ML estimates for materials that may not exist (not first-principles results):

Calculations on Si$_{0.59}$Zr$_{0.24}$La$_{0.17}$O$_{1.59}$N$_{0.22}$ glass with ML-r²SCAN with HSE06's shift (remark: a learned potential made the glass; this method failed a lab check) yield a predicted Tauc bandgap E$_{g}$ of 4.8 eV.
Calculations on PbTi0.25Ge0.75O3/LaGa0.25Sc0.75O3 on Y0.5Bi0.5Sc0.25Lu0.75O3(001) with an ML model of a dielectric-dependent hybrid + SOC (remark: this method failed a lab check) yield a valence band step from the second layer to the first layer of 0.8 eV.
With ML-r2SCAN meta-GGA, we obtain for tetragonal CsLaGeO$_{4}$ (I$\bar{4}$m2, #119) a bulk modulus B of 75 GPa.
Calculations on tetragonal Fe$_{8}$Cr (I4/mmm, #139) with ML-r2SCAN meta-GGA yield a plasma energy ħω_p of 4.7 eV.
Calculations on P on Si's site in SiC (P63mc) (in the growth that favours it most) with ML-r²SCAN with HSE06 band edges (remark: further charges may be stable) yield a midgap formation energy of 0.1 eV.
Calculations on the interface between crystalline TaC and a-Al$_{2}$O$_{3}$ with ML-r2SCAN meta-GGA (remark: a learned potential made the glass; this method failed a lab check) yield an effective gate work function φ$_{m}$,eff of 3.8 eV.
Calculations on a vacancy on the S sublattice in hexagonal Y$_{2}$CS (P6$_{3}$/mmc, #194) with ML-r²SCAN with HSE06 band edges (remark: further charges may be stable) yield an ε(0/−) − E$_{v}$ of 1.1 eV.
With ML-r2SCAN meta-GGA, we obtain for Ca3Au on amorphous HfSiO4 (remark: a learned potential made the glass; this method failed a lab check) an effective gate work function φ$_{m}$,eff of 3.7 eV.
With ML-r2SCAN meta-GGA, we obtain for a (211)-oriented surface of tetragonal TiVSi$_{2}$As$_{2}$ (P4mm, #99) a WF of 4.6 eV.
With ML-r²SCAN+rVV10, we obtain for tetragonal RbPb$_{2}$Ge$_{2}$ (I4/mmm, #139) a ΔE$_{f}$ of -0.1 eV per atom.
With ML-r²SCAN+rVV10 with HSE06 band edges, we obtain for Ir(100)/GaTe monolayer (remark: this method failed a lab check) a barrier height Φ$_{Bn}$ of 0.9 eV.
Calculations on an Er$_{3}$Si$_{5}$/BeTe(001) stack with ML-r2SCAN meta-GGA yield an interfacial energy σ of 0.0 J/m².
With ML-r²SCAN+U, we obtain for tetragonal Mn$_{4}$Rh$_{3}$O$_{14}$ (P4$_{2}$/mnm, #136) a plasma energy ħω_p of 1.1 eV.
Calculations on monoclinic ordered Cd$_{0.5}$Zn$_{0.5}$Cl$_{2}$ (C2/m, #12) with ML-r²SCAN+rVV10 yield a m$_{e}$* of 0.4 m₀.
Calculations on rhombohedral Zr$_{2}$Al$_{8}$In$_{2}$CoIr (R$\bar{3}$m, #166) with ML-r2SCAN meta-GGA yield a modulus of rigidity (G) of 71 GPa.
With ML-r2SCAN meta-GGA, we obtain for orthorhombic Hf$_{8}$BeCr$_{4}$Si$_{7}$ (Pmm2, #25) a bulk modulus B of 141 GPa.
With ML-r²SCAN with hybrid band edges, we obtain for a-Al$_{0.5}$Hf$_{0.5}$O$_{1.5}$N$_{0.17}$ deposited on 4H-SiC (remark: a learned potential made the glass; this method failed a lab check) a conduction band offset (CBO, the insulator relative to the semiconductor) of 0.9 eV.
With ML-r2SCAN meta-GGA, we obtain for the interface between crystalline TaZrC$_{2}$ and a-ZrO$_{2}$, with 4.5 interfacial O atoms per nm² (remark: a learned potential made the glass) an ideal work of separation with unrelaxed surfaces of 3.7 J/m².
With ML-r2SCAN meta-GGA, we obtain for Sn on Ga's site in Ga2O3 (R-3c) (remark: further charges may be stable) an ε(+/0) − E$_{v}$ of 4.5 eV.
Calculations on YH2 on AlGaSb2(001) with ML-r2SCAN meta-GGA yield an interfacial energy σ of 0.0 J/m².
Calculations on (SiO$_{2}$)$_{0.601}$(Al$_{2}$O$_{3}$)$_{0.301}$(K$_{2}$O)$_{0.098}$ glass with ML-r²SCAN+rVV10 (remark: a learned potential made the glass) yield an energy of formation of -3.0 eV per atom.
Calculations on hexagonal LaIrIn (P$\bar{6}$2m, #189) with ML-r2SCAN meta-GGA yield a ΔE$_{f}$ of -0.8 eV per atom.
Calculations on W(110)/YPO$_{4}$(100) (zircon type) with ML-r²SCAN+rVV10 with HSE06 band edges yield a barrier height Φ$_{Bn}$ of 3.4 eV.
Calculations on tetragonal BeMgGe$_{2}$As$_{4}$ (I$\bar{4}$, #82) with ML-r2SCAN meta-GGA (remark: without LO-TO splitting) yield a top zone-centre optical mode of 462 cm⁻¹.